According to ML-r2SCAN+rVV10 with HSE06 band edges, ruthenium replacing beryllium in orthorhombic BeMoO6Te [P21212] (remark: further charges may be stable) has a (+/0) thermodynamic transition level above the valence band edge of 2.78 eV.

At the ML-r2SCAN+rVV10 level, triclinic F2HSb [P1] shows an estimated bandgap energy of 4.11 eV.